Predictions of a model fitted to DFT for known or invented materials.

Crystal, Theory, Result
trigonal SnS₂(0001) deposited on orthorhombic BaB₂Se₆(001), ML-r2SCAN+rVV10 with HSE06 band edges, valence band step from the substrate to the film -1.19 eV
monolayer Sb2Te3 on TiSe2, ML-r2SCAN+rVV10, unrelaxed W_sep 0.27 J/m2